# Neural-network predictions

P-3m1 SrMg2As2(10-11) on I-42d AgInS2(110) was studied in ML-r²SCAN+rVV10 with HSE06 band edges, where its valence band step from AgInS2 to SrMg2As2 equals 0.6 eV. Within ML-r²SCAN, MnCoPdAl (C2/m, #12) is found to have an estimated band-gap energy of 0.0 eV. Sr2ScWO6 (P-1, #2) was studied in ML-r²SCAN+U (remark: without LO-TO splitting), where its highest optical phonon frequency at Γ equals 829 cm⁻¹. Within ML-r²SCAN, CaPd2Sb2 (P4/nmm) is found to have a plasma energy ħω_p of 4.3 eV. NaYO2 (P4_2/m, #84) (temperature: 300) was studied in ML-r²SCAN, where its r2SCAN-BTE orientationally averaged lattice thermal conductivity at 300 K in the isotopically pure limit equals 7 W/m·K. a-TiYOxNy (Ti:Y = 82:18, O:N = 72:28) was studied in ML-r²SCAN (remark: a learned potential made the glass), where its ε(0) equals 32. LaVNi4 (P-6m2, #187) was studied in ML-r²SCAN, where its shear modulus of elasticity equals 58 GPa. Within ML-r²SCAN, the (0001) surface of AlHf3N2 (P63/mmc) is found to have a surface formation energy of 2.2 J/m². Ca2H3Cl (P-3m1, #164) was studied in ML-r²SCAN, where its high-frequency dielectric constant equals 4.2. Within ML-HSE06 + spin-orbit coupling, GaAs0.6875Sb0.3125/Al0.25Ga0.75As0.9375Sb0.0625 on GaAs(110) (remark: this method failed a lab check) is found to have a valence band step from Al0.25Ga0.75As0.9375Sb0.0625 to GaAs0.6875Sb0.3125 of 0.5 eV. Within ML-r²SCAN on a learned potential's paths, migration of the Pb interstitial in Hf3PbC2Bi (P2/m, #10) (path: the easiest) is found to have a diffusion barrier of 0.3 eV. Va(O) migration in Sr3SnV12O32 (Cm, #8) (ion charge: 2, path: the easiest) was studied in ML-r²SCAN+U on a learned potential's paths, where its diffusion barrier equals 0.7 eV. trigonal germanium dioxide (10-10)/Ba2ZnSb2(010) was studied in ML-r²SCAN+rVV10 with HSE06 band edges, where its valence band step from Ba2ZnSb2 to GeO2 equals -4.0 eV. SrB2O4 (02-21) (R-3c, #167) (from the bulk band edges) was studied in ML-r²SCAN, where its ionization energy equals 6.8 eV. Within ML-r²SCAN, Y4Al9Co6Ni9 (P1, #1) is found to have an incompressibility of 129 GPa. Within ML-r²SCAN, Sc3ZnAl (010) (Cmcm, #63) is found to have a DFT-r2SCAN adsorption energy of atomic sulfur of -3.7 eV. VCrAsPO8 (C2/c, #15) was studied in ML-r²SCAN+U and HSE06, where its static dielectric constant κ equals 9. Within ML-r²SCAN, Sc/La site exchange in LaSc2Ru (P-1, #2) (charge: 0) is found to have an antisite pair formation energy (nearby sites) of 0.3 eV. Within ML-HSE, Mg2(BSe3)F (Pnma, #62) is found to have a high-frequency dielectric constant of 4.6. Within ML-r²SCAN, an isolated Hf solute atom in Zn (P6_3/mmc, #194) is found to have a solution energy referenced to the solute's elemental chemical potential of -0.1 eV. Ba4Sb2Te (I-42d, #122) was studied in ML-r²SCAN, where its E_form equals -1.6 eV/atom. The Ag(i) defect in ZnSe (F-43m, #216) was studied in an ML model of the study of a defect (r²SCAN, against HSE06's band edges) (remark: further charges may be stable), where its defect formation energy at mid-gap under the most favorable growth conditions equals 1.7 eV. Mg24Ni7MnO32 (Pm-3m) was studied in ML-r²SCAN+U, where its incompressibility equals 175 GPa. Within ML-r²SCAN, the Ni4B3/AlGaAs2(001) metal-semiconductor junction is found to have a specific interfacial energy of 1.3 J/m².